These calculated values have been blurred a little, so none is exact.

For HfO2 with a crystalline MoN overlayer, with 2 interfacial O atoms per nm² (remark: a learned potential made the glass; doubtful), the p-type Schottky barrier expected from approximate r²SCAN with HSE06 band edges is 3.41 eV.
Based on approximate r²SCAN+rVV10 with HSE06 band edges, the p-type Schottky barrier for P21/m Ta2Se3(10-1) on P21/m TiS3(001) (remark: this method failed a lab check: a barrier's change between two metals on one substrate) is estimated at 1.49 eV.
With the approximate r²SCAN with HSE06 band edges functional, the p-type Schottky barrier for a film of TaV2 on c-BN(001) (remark: this method failed its lab check) works out to about 2.7 eV.
With approximate r²SCAN with hybrid band edges, the hole injection barrier for amorphous Ga0.9La0.1O1.5 on GaN (remark: a learned potential made the glass) is about 0.79 eV.
The p-type Schottky barrier for a film of Tm on InAlP2(001) (remark: this method failed a lab check: a barrier's change between two contacts on one III–V crystal; this method failed a lab check: a barrier's change between two nitrides or other such compounds on Si or Ge; 4f levels left out), according to approximate r²SCAN with HSE06 band edges, is 1.48 eV.
